ML-r2SCAN predicts that Mg3Ni8Ge (R3m) has a mean interband ε″ (800–2500 nm) of 49.7. ML-r2SCAN predicts that Ba3Sr2Ca (Cmmm) has a mean interband ε″ (800–2500 nm) of 26.4. ML-r2SCAN predicts that Mg6Al4Zn8Cr3Rh (I-43d) has a mean interband ε″ (800–2500 nm) of 48.8. ML-r2SCAN predicts that La5Y2GaSi4Ru (Pbam) has a mean interband ε″ (800–2500 nm) of 28.3. ML-r2SCAN gives Si6B5Ir3Pt15W5 (I4/mmm) a mean interband ε″ (800–2500 nm) of 42.9. ML-r2SCAN predicts that Zr2Ta3Mo (R-3m) has a mean interband ε″ (800–2500 nm) of 43.8. ML-r2SCAN gives LaScPd2Ge2 (P-3m1) a mean interband ε″ (800–2500 nm) of 18.2. ML-r2SCAN gives Sr2Pd6AgB (R-3m) a mean interband ε″ (800–2500 nm) of 29.2. ML-r2SCAN predicts that Y3Cu2Zn2N4 (P-3m1) has a mean interband ε″ (800–2500 nm) of 7.7. ML-r2SCAN gives Ba4Li2ZrCo2Au9 (Fmmm) a mean interband ε″ (800–2500 nm) of 27.9. ML-r2SCAN predicts that ScNb2Si5H2 (Cmmm) has a mean interband ε″ (800–2500 nm) of 24.2. ML-r2SCAN gives SrAu2W3 (C2/m) a mean interband ε″ (800–2500 nm) of 32.7. ML-r2SCAN gives YHf2N3 (P-3m1) a mean interband ε″ (800–2500 nm) of 15.2. ML-r2SCAN predicts that Gd6Hf9Co12Ni2Sn6 (P-62m) has a mean interband ε″ (800–2500 nm) of 28.8. ML-r2SCAN predicts that W2Fe7Ga3 (I-42m) has a mean interband ε″ (800–2500 nm) of 42.9. ML-r2SCAN gives AgRh2GaSb (P4/nmm) a mean interband ε″ (800–2500 nm) of 27.8. ML-r2SCAN gives ZrSn3 (Pm-3m) a mean interband ε″ (800–2500 nm) of 41.6. ML-r2SCAN predicts that Sc2Ir2Si3Al (Cm) has a mean interband ε″ (800–2500 nm) of 26.1. ML-r2SCAN gives Ce2Hf5N9 (C2/m) a mean interband ε″ (800–2500 nm) of 4.0. ML-r2SCAN+rVV10 predicts that AuSb2Se (P3m1) has a mean interband ε″ (800–2500 nm) of 49.0. ML-r2SCAN gives Nb2Si3Bi2Se7 (P2/c) a mean interband ε″ (800–2500 nm) of 9.6. ML-r2SCAN gives Cu2MnSn2 (P4/mbm) a mean interband ε″ (800–2500 nm) of 63.0. ML-r2SCAN gives NbNi4Pt (P2/m) a mean interband ε″ (800–2500 nm) of 60.6. ML-r2SCAN gives Zn10Ga3Mo2P2Ru5 (P4mm) a mean interband ε″ (800–2500 nm) of 19.5.